ML-r2SCAN gives a-Si0.76Ti0.24O2 (remark: a learned potential made the glass) a formation energy of -2.9 eV atom⁻¹. ML-r2SCAN+D3 gives a-Ge0.06Si0.19Te0.75 (remark: a learned potential made the glass) a formation energy of 0.1 eV atom⁻¹. ML-r2SCAN+D3 predicts that a-Ga0.13As0.38Se0.49 (remark: a learned potential made the glass) has a formation energy of -0.2 eV atom⁻¹. ML-r2SCAN+D3 gives amorphous Si34As24Ga42 (remark: a learned potential made the glass) a formation energy of -0.4 eV atom⁻¹.